Estimated by a model fitted to DFT

We ran ML-hybrid DFT (HSE06) on a Si_O-Cu_i pair in theta-alumina (No. 12) (remark: shallow levels aren't counted) and found that its double donor level (+2/+1) above Ev is 2.11 eV. We ran ML-predicted hybrid DFT (HSE06) on a Cd_Hf-Sc_Hf pair in m-hafnium oxide (remark: shallow levels aren't counted) and found that its transition level (-1/-3) above Ev is 1.5 eV. When C on Zr's site next to Zn on Zr's site in monoclinic ZrO2 (P21/c) is calculated with surrogate hybrid DFT (HSE06) (remark: shallow levels aren't counted), the acceptor level (0/-1) above Ev is 1.44 eV.